Surrogate-model predictions

We ran ML-r²SCAN+rVV10 on I4/mmm Gd2BiO2(103) on P-3m1 Ag2BaS2(0001) (remark: this method failed a lab check: work of separation) and found that its separation work is 0.8 J m⁻².

When R-3m RbLaS2(10-14) on Pnma MgB4(101) is calculated with ML-r²SCAN+rVV10, the separation work is 1.3 J m⁻².